# A fitted model's guesses (not calculations)

Q: What does ML-r²SCAN+rVV10 with HSE06 band edges give for a TaO2 (100)/LiO (10-10) Schottky contact (remark: this method failed a lab check)?
A: The n-type Schottky barrier height is 3.19 eV.

Q: What does ML-r²SCAN+rVV10 give for K3LuAs2 [Ibam]?
A: The hole effective mass m_h* is 1.23 m0.

Q: What does ML-r²SCAN+U give for CuZnRuS4 [Imma]?
A: The predicted electronic band gap is 0.00 eV.

Q: What does ML-r²SCAN+rVV10 give for bilayer HfTeS (remark: this method failed a lab check)?
A: The separation energy per unit area is 0.278 J/m^2.

Q: What does ML-r²SCAN+U give for the neutral thorium vacancy in Ba2NiThO6 [R-3m] (under thorium-rich conditions)?
A: The formation energy is 14.29 eV.

Task: estimate the ML-r²SCAN result for NaHgCdInSe4 [I-4].
Answer: formation energy from the elements -0.74 eV/atom

Task: estimate the ML-r²SCAN result for a (110) slab of ordered Si1.5Ge1.5N4 [P42/mnm].
Answer: surface formation energy 1.95 J/m^2

Task: estimate the ML-r²SCAN result for NbCoZn2 [F-43m].
Answer: shear modulus 50 GPa

Task: estimate the ML-r²SCAN+rVV10 result for a (100) slab of Mn2TeI2 [Pm-3].
Answer: ionization potential 5.65 eV

Q: What does an ML model of a learned potential give for a-TiO2–GeO2–SrO (53 mol% TiO2, 38 mol% GeO2, 9 mol% SrO)?
A: The mass density (ρ) is 4.02 g/cm^3.

Task: estimate the ML-r²SCAN+rVV10 result for the YCrO3 (001)/SnO2 (110) interface, coincidence cell 2 (remark: this method failed a lab check).
Answer: work of separation per unit area 2.43 J/m^2

Q: What does ML-r²SCAN+rVV10 give for amorphous Ge5Sb66Ga29 (remark: a learned potential made the glass)?
A: The Young's modulus (Y) is 43.8 GPa.

Task: estimate the ML-r²SCAN result for a-Al2O3–SiO2–Sc2O3 (41.9 mol% Al2O3, 38.7 mol% SiO2, 19.4 mol% Sc2O3) (remark: a learned potential made the glass).
Answer: predicted energy gap including band tails 4.27 eV

Q: What does ML-HSE06+SOC give for GaSb/Al0.375Ga0.625As0.25Sb0.75 grown on In0.5Al0.5As(001) (remark: this method failed a lab check)?
A: The conduction band offset (Al0.375Ga0.625As0.25Sb0.75 relative to GaSb) is 0.08 eV.

Task: estimate the ML-r²SCAN result for amorphous Si51Al34Fe15 oxide (remark: a learned potential made the glass).
Answer: low-frequency dielectric constant 5.85

Q: What does ML-r²SCAN, quasi-harmonic to first order give for Fe2TaGe [Fm-3m]?
A: The average linear CTE at 300 K (r2SCAN) is 9.4 10⁻⁶/K.

Q: What does ML-r²SCAN give for a-Si0.57Al0.43O1.58N0.14 (remark: a learned potential made the glass)?
A: The energy of formation per atom is -2.80 eV/atom.

Task: estimate the ML-r²SCAN result for CsSb(NO3)F3 [Pbca].
Answer: average electron effective mass 9.6 m0

Q: What does ML-r²SCAN give for amorphous Fe79Ni21 oxide (remark: a learned potential made the glass)?
A: The low-frequency dielectric constant is 14.6.

Q: What does ML-r²SCAN+rVV10 give for amorphous SnO2/Ga2O3-doped In2O3 (14.8 mol% SnO2 and 8.3 mol% Ga2O3) (remark: a learned potential made the glass)?
A: The ΔE_form is -1.79 eV/atom.

Task: estimate the ML-r²SCAN with HSE06 band edges result for H-terminated diamond (110) contacted by Hf5Ge3 (remark: this method failed a lab check).
Answer: n-type Schottky barrier height 4.91 eV

Q: What does ML-r²SCAN+rVV10 with HSE06 band edges give for monolayer WSe2 on TiSe2 (remark: this method failed a lab check)?
A: The n-type Schottky barrier height is 1.80 eV.

Q: What does ML-r²SCAN give for Ac2H2SeS [P-3m1]?
A: The formation energy from the elements is -1.79 eV/atom.

Task: estimate the ML-r²SCAN result for a (001) slab of Ta2AlLu3 [Amm2].
Answer: oxygen adsorption energy calculated with the r²SCAN functional -3.39 eV

Task: estimate the ML-r²SCAN result for CsKN2H4S2O6 [P-1].
Answer: incompressibility 18.9 GPa

Task: estimate the ML-r²SCAN with HSE06 band edges result for a nitrogen dopant on an oxygen site in inverse spinel MgAl2O4 [P4122] (remark: further charges may be stable).
Answer: donor level (+1/0) above E_v 1.51 eV

Task: estimate the ML model of a dielectric-dependent hybrid+SOC result for β-Al1.25In0.25Ga0.5O3/β-Al1.5In0.5O3 grown on β-Al0.25Ga1.75O3(−201) (remark: this method failed a lab check).
Answer: valence band offset (β-Al1.25In0.25Ga0.5O3 relative to β-Al1.5In0.5O3) -0.09 eV

Task: estimate the ML-r²SCAN+rVV10 result for the (010) surface of SnGeTeO [Pmc21].
Answer: surface formation energy 0.27 J/m^2

Task: estimate the ML-r²SCAN+rVV10 result for amorphous B38Hf35Al27 oxynitride with 50% N (remark: a learned potential made the glass).
Answer: ΔE_form -2.19 eV/atom

Q: What does ML-r²SCAN with HSE06's shift give for a-W56Se32As12 (remark: a learned potential made the glass; this method failed a lab check)?
A: The predicted Tauc-plot optical bandgap is 2.16 eV.

Q: What does ML-r²SCAN+rVV10 give for amorphous Si58Al24Fe18 oxide (remark: a learned potential made the glass)?
A: The ΔE_form is -2.89 eV/atom.

Task: estimate the ML-r²SCAN result for TaWB3 [Cmcm].
Answer: formation energy from the elements -0.55 eV/atom